Estimates for ideal, clean interfaces

{"compound": "cubic Pd3Sn(111)/rhombohedral YOF(0001)", "method": "surrogate r2SCAN+rVV10", "remark": "this method failed a lab check: work of separation", "W_sep [J/m2]": 0.41}
{"compound": "hexagonal LaZn5(11-21)/orthorhombic Fe3C(010)", "method": "surrogate r2SCAN+rVV10", "W_sep [J/m2]": 3.27}
{"compound": "cubic ZrIr3(110)/tetragonal ZnF2(110)", "method": "surrogate r2SCAN+rVV10", "remark": "this method failed a lab check: work of separation", "W_sep [J/m2]": 1.69}
{"compound": "orthorhombic CuSe2(010)/rhombohedral CaCN2(11-20)", "method": "surrogate r2SCAN+rVV10", "remark": "this method failed a lab check: work of separation", "W_sep [J/m2]": 0.38}
{"compound": "cubic TiRu(100)/trigonal InSiTe3(0001)", "method": "surrogate r2SCAN+rVV10", "remark": "this method failed a lab check: work of separation", "W_sep [J/m2]": 2.23}
{"compound": "trigonal Sm2O2S(01-11)/tetragonal Sm2O2Te(102)", "method": "surrogate r2SCAN+rVV10", "W_sep [J/m2]": 0.99}
{"compound": "tetragonal TaRu(110)/cubic LaRh2(100)", "method": "surrogate r2SCAN+rVV10", "W_sep [J/m2]": 4.28}
{"compound": "Fm-3m CaS(100) on P-3m1 La2O2S(01-11)", "method": "surrogate r2SCAN+rVV10", "W_sep [J/m2]": 0.96}